Neural-network predictions for known or invented materials (not calculations):

ML-DFT (r2SCAN) run on BBiSe4Si4 in R3m, no. 160 finished: K/μ = 1.53
ML-DFT (r2SCAN) run on CoPd6Pt in P4/mmm, no. 123 finished: K/μ = 2.96
ML-DFT (r2SCAN) run on CaRhPtSn2 in P4/nmm finished: K/μ = 3.45
ML-DFT (r2SCAN) run on Ca6RhSr2 in Fm-3m, no. 225 finished: K/μ = 1.98
ML-DFT (r2SCAN) run on IrLa6O12 in R-3, no. 148 finished: K/μ = 2.40
ML-DFT (r2SCAN) run on FeP2YZn in I-4m2, no. 119 finished: K/μ = 1.69
ML-DFT (r2SCAN) run on Ni6PtSc12 in P6_3/mmc, no. 194 finished: K/μ = 2.91
ML-DFT (r2SCAN) run on BaKMg2Si2 in P4mm, no. 99 finished: K/μ = 1.42